a two-layer Hg3AsSe4Cl slab was studied in ML-r²SCAN+rVV10 (remark: this method failed a lab check), where its work of separation equals 0.353 J/m².

cubic Nb2Ni2In (space group No. 225) was studied in ML-DFT (r2SCAN), where its ΔHf equals -0.12 eV per atom.